Predictions of a model fitted to DFT for materials that may not exist

crystal, space group, case, method, remark, result
rhombohedral AgTlNa₂Cl₆, #146, -, ML-r2SCAN+rVV10, -, VB1–VB2 splitting 0.005 eV
rhombohedral CaP₂S₆, #146, -, ML-r2SCAN+rVV10 and r2SCAN, -, maximum effective transverse piezoelectric stress constant of a clamped thin film 0.262 C m⁻²
ZrZn2, P6/mmm, -, ML-r2SCAN meta-GGA, -, longitudinal sound velocity 5.44 km/s
orthorhombic ZrPN₃, #51, evaluated at temperature T = 300 K, ML-r2SCAN meta-GGA, -, phonon thermal conductivity 11.2 W/mK
monoclinic SnGe₂O₆, #15, Hᵢ, "ML-r2SCAN, against HSE06's band edges", -, depth of the deepest CTL from the closest band edge 0.53 eV
hexagonal HfAg₂F₆, #186, -, ML-r2SCAN meta-GGA, -, normal-incidence reflectivity from ε∞ 0.0578
orthorhombic AlSr₃Sb₃, #62, "Sr_Al, growth conditions most conducive to defect formation", ML-r2SCAN+rVV10 with HSE06 band edges, further charges may be stable, "formation energy (charge 0, Fermi level at VBM) 1.72 eV"
CaGa2GeO6, C2, -, ML-r2SCAN meta-GGA, -, maximum effective transverse piezoelectric stress constant of a clamped thin film 0.42 C m⁻²
monoclinic Mg₆Sr₄S₅O₂₀, #8, -, ML-r2SCAN+U and HSE06, -, largest longitudinal piezoelectric charge coefficient 7.3 pC/N
TmCrO4Cl, P-1, at 300 K, ML-r2SCAN meta-GGA, -, lattice thermal diffusivity 1.13 mm²/s
rhombohedral Ru₄Ga₃Y₉, #166, -, ML-r2SCAN meta-GGA, -, root mean square (RMS) electron velocity on the Fermi surface 2.53 ×10⁵ m/s
monoclinic C₁₀H₆O₂Li₂, #14, -, ML-r2SCAN+rVV10, -, atomization energy per atom 5.36 eV per atom
orthorhombic RbIO₂F₂, #69, -, ML-r2SCAN with spin–orbit coupling, -, r2SCAN band gap with spin-orbit coupling 4.47 eV
chalcopyrite AlCuTe₂, -, Pm_Cu, ML-r2SCAN+rVV10 with HSE06 band edges, further charges may be stable; 4f levels left out, (-/0) charge transition level below the CBM 0.45 eV
tetragonal CuHf₆As₂, #99, -, ML-r2SCAN meta-GGA, -, magnitude of the spin polarisation of the Fermi-level density of states 3.3 %
SrAgAu2, Fm-3m, -, ML-r2SCAN meta-GGA, -, spectral position of the reflectivity minimum 588 nm